None of the values below was calculated or measured; each is a machine-learned estimate of what the named method would yield. Some random noise has been added.

For reference, the estimated HSE06 vacancy-dopant cluster binding energy (amount by which the neutral cluster lies below all its isolated neutral parts) for the Zn2P2V complex in germanium is 5.0 eV.
The estimated r2SCAN prediction for the segregation energy of the Hf_i defect at the boundary between Si(001) and a film of Er5Si3 (Mn5Si3 type) (remark: an idealized interface) is -2.90 eV.
Going by estimated r2SCAN+rVV10, the relaxed adhesion energy (work per area to split the interface, minimized over which surface keeps the impurity) for a film of Pt3Sn(111) on AlF3(01-12) (rhombohedral trifluoride structure) with H at a dose of 6.9e14 cm^-2 at the interface (remark: this method failed a lab check: a work of adhesion's change between two substrates) should be 0.6 J/m².
The estimated r2SCAN+rVV10 result for the relaxed separation energy per unit area of TiC(001) (rock salt structure) covered first with S at a dose of 2.7e14 cm^-2 and then with Sr(001) (remark: this method has passed no lab check, and failed one on pairs that react) is 0.81 J/m².
In the estimated HSE06 description of a single vanadium interstitial added to a vacancy decorated with three Se on adjacent substitutional sites in silicon, the capture energy (drop in energy on adding one neutral interstitial to the neutral cluster) is 1.31 eV.
What does estimated HSE06 give for the binding energy (separated minus paired, all defects neutral) of Ge (Fd-3m) with the Hf interstitial sitting right next to Bi on the Ge sublattice? 0.29 eV.
